Estimates, from a fitted model

Columns: ML-estimated high-frequency dielectric constant; ML-estimated bulk modulus [GPa]; ML-estimated fundamental gap [electron volts]; ML-estimated coefficient of thermal conductivity [W m⁻¹ K⁻¹]; ML-estimated Debye temperature Θ_D [kelvin]
Na3CeP2 is 8.1 40 1.08 2.05 330
LuFe<sub>7</sub>O<sub>12</sub> is 6.0 200 2.00 6.1 540
Eu<sub>2</sub>Mn<sub>7</sub>VSbO<sub>15</sub> is 4.52 130 2.01 2.44 410
PbAg2GeS4 is 7.6 41 1.81 0.352 180
Ca2Cu2Fe12O22 [R-3m] is 6.0 180 1.71 5.3 540